A fitted model's guesses for known or invented materials.

[ML-r2SCAN] Ni2CuAuN (P4/mmm): estimated band gap Eg = 0.0 eV